Machine-learning estimates, not calculations

formula & space group & case & functional & result \\
\hline
AsGa & - & P dopant on an As site complexed with a Br dopant on an As site & surrogate HSE & binding energy (Fermi level at the conduction band minimum, energy cost of separating the pair) 0.15 eV \\
molybdenite (molybdenum disulfide) & No. 194 & (Re(Mo) + Mn(Mo)) complex & ML-estimated HSE & binding energy (Mn(Mo)× + Re(Mo)• -> (Mn(Mo)–Re(Mo))•, energy cost of separating the pair) -0.02 eV \\
zinc-blende SiGe & F-43m & B on Si's site next to P on Ge's site, an ordered alloy & ML-estimated HSE & binding energy (Fermi level at the conduction band minimum, energy cost of separating the pair) 0.3 eV \\
C & Fd-3m & Sr on C's site next to interstitial H & ML-predicted HSE & binding energy (neutral defects, energy cost of separating the pair) 3.66 eV \\